Machine-learning estimates, not calculations

Within estimated r2SCAN+rVV10, Pm-3n Nb3Te(111) on P63mc Ru7B3(0001) is found to have a work of separation of 5.27 J/m². Pm-3m VIr3(111)/Pm-3m YMg(100) was studied in estimated r2SCAN+rVV10, where its work of separation equals 3.82 J/m². Pnna BiTaO4(010)/Fm-3m LiF(100) was studied in estimated r2SCAN+rVV10, where its work of separation equals 0.24 J/m². F-43m BAs(100)/Fmmm Cs2P3(001) was studied in estimated r2SCAN+rVV10, where its work of separation equals 0.54 J/m². Within estimated r2SCAN+rVV10, Fm-3m TaC(100)/Fm-3m ScN(100) (remark: this method failed a lab check: work of separation) is found to have a work of separation of 3.55 J/m². Within estimated r2SCAN+rVV10, P21212 Pd7Se4(110) on R3m MoS2(0001) (remark: this method failed a lab check: work of separation) is found to have a work of separation of 0.71 J/m². Within estimated r2SCAN+rVV10, Pm-3m MgAu(100)/F-43m ZnSe(100) (remark: this method failed a lab check: work of separation) is found to have a work of separation of 1.18 J/m². Within estimated r2SCAN+rVV10, Cmcm ZrSi(010) on Pnnm RuAs2(101) (remark: this method failed a lab check: work of separation) is found to have a work of separation of 2.61 J/m². the Pt(001)–Li3PO4(010) interface was studied in estimated r2SCAN+rVV10 (remark: this method failed a lab check: a work of adhesion's change between two substrates), where its work of separation equals 0.76 J/m². P-3m1 Ta2C(10-10)/Pnnm Zr2Se(010) was studied in estimated r2SCAN+rVV10, where its work of separation equals 4.44 J/m². Within estimated r2SCAN+rVV10, C2/m Ni3Sn4(20-1)/Fd-3m Ge(111) (remark: this method failed a lab check: work of separation) is found to have a work of separation of 1.96 J/m². Within estimated r2SCAN+rVV10, F-43m CdS(110)/Fm-3m YN(100) is found to have a work of separation of 0.75 J/m². Within estimated r2SCAN+rVV10, C2/m Ca3V2O8(11-2)/Pmc2_1 InGaN2(110) [wurtzite (10-10)] is found to have a work of separation of 1.11 J/m². the Co(0001)–LaScO3(001) interface was studied in estimated r2SCAN+rVV10 (remark: this method failed a lab check: a work of adhesion's change between two substrates), where its work of separation equals 1.54 J/m². Within estimated r2SCAN+rVV10, Cmcm TaB(001)/Fm-3m BaS(100) (remark: this method failed a lab check: work of separation) is found to have a work of separation of 1.67 J/m². Fm-3m SnF3(100)/F-43m TiPtGe(100) was studied in estimated r2SCAN+rVV10, where its work of separation equals 1.13 J/m².